The numbers that follow are not calculations or measurements: all are machine-learned estimates of what the specified method would give. Some random noise has been added.

Question: For the vacancy-centred N4V cluster in α-germanium with an interstitial W atom attached, what is the interstitial detachment energy (cost of moving the added interstitial far from the cluster, all species neutral) in surrogate HSE06? Answer: 3.42 eV.
When the (Ni_i + P_Si) complex in zincblende Si0.5Ge0.5 (an ordered alloy) is treated with surrogate HSE06, the pairing energy (neutral defects, > 0 is attractive) is 0.5 eV.
We consider the oxygen–hydrogen complex (O(F)–H(F)) in fluorite calcium fluoride, for which the surrogate HSE06 E_bind (isolated defects minus complex) for neutral defects is 3.0 eV.
Question: For a layer of Al3Sc (111) on a substrate of molybdenum disilicide-type WSi2 (001) with Cl at a coverage of 0.92 ML sandwiched between them (remark: not checked against measurements), what is the relaxed work of separation in surrogate r²SCAN? Answer: about 1.11 J/m^2.
We consider a vacancy decorated with two Al and one Zn on adjacent substitutional sites in diamond-cubic Ge (Fd-3m), for which the surrogate HSE06 total binding energy (fully separated minus clustered, neutral charge states throughout) is about 1.75 eV.
The short answer is that the surrogate HSE06 E_bind (> 0 is attractive) for neutral defects for the Na(Si)–S(Si) complex in silicon is about 3.4 eV.
The surrogate r²SCAN value of the segregation energy (dopant energy at the best interface site minus that inside the semiconductor) for ScGa2 on Si (001) with a substitutional Se atom at the interface (remark: an idealized interface) is -2.0 eV.
The table lists the surrogate HSE06 interstitial binding energy (relative to the existing neutral cluster and a distant neutral interstitial, positive if bound) for the Na interstitial held at a single Al4V defect in α-Ge as 0.6 eV.
Note that the surrogate r²SCAN interfacial work of separation for an interface holding 0.27 ML of H between Rh (111) and olivine-type BeAl2O4 (100) (remark: not checked against measurements) is 1.2 J/m^2.
When H on O's site next to Mg on Ge's site in alpha-quartz GeO2 (P3121) is treated with surrogate HSE06, the pairing energy (energy released on pairing) for neutral pair from neutral constituents is about 2.8 eV.
The surrogate HSE06 value of the binding energy (positive if they attract) (between neutral defects) for the complex formed by vanadium at a substitutional site and Co at a substitutional site in Si (silicon) is about 2.4 eV.
Next is a single Pd interstitial at the Ge (001) face beneath a layer of Ta5Si3 (remark: an idealized interface), where surrogate r²SCAN puts the best-site segregation energy (interface minus semiconductor interior) at -1.7 eV.
Estimated work of separation (relaxed separated slabs minus the joined interface, per unit area, with the impurity on its preferred side) for Ta (110) bonded to MoSi-terminated A15-type Mo3Si (001) with C at an areal density of 5.3 nm^-2 in between (remark: this method has passed no lab check, and failed one on pairs that react) (surrogate r2SCAN+rVV10): about 3.7 J/m^2.
According to surrogate HSE06, the interstitial-to-cluster binding energy for a single Al interstitial trapped by a vacancy with three Ga on neighbouring lattice sites in Si-I (remark: all defects neutral) equals 3.5 eV.
